A fitted model's guesses for known or invented materials (not calculations).

Task: estimate the ML-r²SCAN result for orthorhombic intermetallic SrLaAl (Cmcm, No. 63).
Answer: bulk over shear modulus 1.48

Task: estimate the ML-r²SCAN result for NbNiSi (Pnma).
Answer: bulk over shear modulus 2.04